Surrogate-model predictions for known or invented materials.

Cs3Pd2Cl9 (P63/mmc) / ML-r²SCAN+U+rVV10 / F_vib(600 K): -198 meV per atom
Mn2FeCo9 (I41/amd) / ML-r2SCAN / minimum unscreened plasma frequency: 5.07 eV
InOI2 (C2221) / ML-r²SCAN+rVV10 / Pugh's ductility index (B/G): 1.97
Ir2CuSn4 (R-3m) / ML-r2SCAN / interband part of Im ε(ω) at a photon energy of 0.5 eV: 51
AuSi2 (Pnnm) / ML-r2SCAN / λ_dip (reflectance): 617 nm
Sc8Co2Al (C2/m) / ML-r2SCAN / hyperbolic bandwidth: 0.000 eV
RbLi6IrO6 (R-3m) / ML-r²SCAN shifted to the HSE06 gap / refractive index extrapolated to infinite wavelength: 2.10
ZrTi2Ta (P4/mmm) / ML-r2SCAN / net magnetic moment μ: 0.000 μB per atom
K2NaNbH6 (P-3m1) / ML-r²SCAN shifted to the HSE06 gap / direct absorption onset at α = 1 μm⁻¹: 1.90 eV
SrMg2Bi2(0001) (P-3m1)/MoO3(100) (Pnma) interface / ML-r²SCAN+rVV10 with HSE06 band edges / barrier height for electrons going from MoO3 to SrMg2Bi2: 0.74 eV
Ca2Cd4S3O3 (P1) / ML-r²SCAN + spin-orbit coupling / coefficient α of the SOC-induced valence-band spin splitting: 0.1023 eV Å
Y2SeS2 (R-3m) / ML-r²SCAN shifted to the HSE06 gap + spin-orbit coupling / RI at 589 nm (polarization ⊥ c): 2.53
Cs5LaGdFe6S13 (P4mm) / ML-r²SCAN+rVV10 / estimated minimum direct band gap: 0.52 eV
CsV3TeSe2 (P21/m) / ML-r²SCANh / estimated minimum direct band gap: 0.83 eV
Be5GeN4 (Pmmn), at 300 K / ML-r2SCAN / CV per unit volume: 2.94 MJ/(m³ K)
Gd2NBr3 (C2/m) / ML-r2SCAN / r²SCAN energy gap without spin-orbit interaction: 2.16 eV